A fitted model's guesses for possibly hypothetical materials (not calculations)

[ML-DFT (r2SCAN)] Rh2PdAs [Cmcm]: ε2^inter(0.5 eV) = 75